According to ML-r2SCAN meta-GGA, the (110) surface of K6O (I4/mmm) has a surface energy σ of 0.1 J/m2.
At the ML-r2SCAN meta-GGA level, the largely disordered LaSr–amorphous Al$_2$O$_3$ interface (remark: a learned potential made the glass) shows a work of adhesion W$_{ad}$ for rigid separation of 3.4 J/m2.